Approximate values from a learned model for real and hypothetical materials.

According to ML-r2SCAN+rVV10, a Ba(110) coating on ZrSi(210) (remark: this method failed a lab check) has an ideal work of separation (W_sep) of 1.49 J/m^2.

According to ML-r2SCAN+rVV10, W(110) on Ga2O3(010) (β-gallia structure) (remark: this method failed a lab check) has an ideal work of separation (W_sep) of 3.05 J/m^2.

According to ML-r2SCAN+rVV10, a Re(0001) coating on Y2SiO5(−111) (remark: this method failed a lab check) has an ideal work of separation (W_sep) of 1.31 J/m^2.

At the ML-r2SCAN+rVV10 level, a Rh(111) coating on TiC(110) (remark: this method failed a lab check) shows an ideal work of separation (W_sep) of 5.29 J/m^2.

According to ML-r2SCAN+rVV10, Rh(111) on ZrO2(110) (polar orthorhombic hafnia structure) (remark: this method failed a lab check) has an ideal work of separation (W_sep) of 1.84 J/m^2.

At the ML-r2SCAN+rVV10 level, Re(0001) on Ti5Si3(10−10) (Mn5Si3 structure) (remark: this method failed a lab check) shows an ideal work of separation (W_sep) of 4.72 J/m^2.

According to ML-r2SCAN+rVV10, Pt3Sn(111) on TaB(111) (CrB structure) (remark: this method failed a lab check) has an ideal work of separation (W_sep) of 3.94 J/m^2.

According to ML-r2SCAN+rVV10, W(110) on Si-ended Mo3Si(110) (A15 structure) (remark: this method failed a lab check) has an ideal work of separation (W_sep) of 4.65 J/m^2.

According to ML-r2SCAN+rVV10, Ti(0001) on TaSi2(0001) (C40 structure) (remark: this method failed a lab check) has an ideal work of separation (W_sep) of 4.99 J/m^2.

At the ML-r2SCAN+rVV10 level, Ni(111) on TiC(110) (rock salt structure) (remark: this method failed a lab check) shows an ideal work of separation (W_sep) of 4.81 J/m^2.

According to ML-r2SCAN+rVV10, Al(001) on LaScO3(100) (orthorhombic perovskite structure) (remark: this method failed a lab check) has an ideal work of separation (W_sep) of 1.37 J/m^2.

At the ML-r2SCAN+rVV10 level, an Ir(001) coating on TaSi2(10−11) (remark: this method failed a lab check) shows an ideal work of separation (W_sep) of 5.17 J/m^2.

At the ML-r2SCAN+rVV10 level, a Zr(0001) coating on OsB2(210) (remark: this method failed a lab check) shows an ideal work of separation (W_sep) of 4.70 J/m^2.

According to ML-r2SCAN+rVV10, a Ti(0001) coating on LaInO3(010) (remark: this method failed a lab check) has an ideal work of separation (W_sep) of 4.48 J/m^2.

According to ML-r2SCAN+rVV10, Al(001) on NaCl(110) (rock salt structure) (remark: this method failed a lab check) has an ideal work of separation (W_sep) of 0.32 J/m^2.

At the ML-r2SCAN+rVV10 level, a Ni(111) coating on Mo2B(101) (remark: this method failed a lab check) shows an ideal work of separation (W_sep) of 4.70 J/m^2.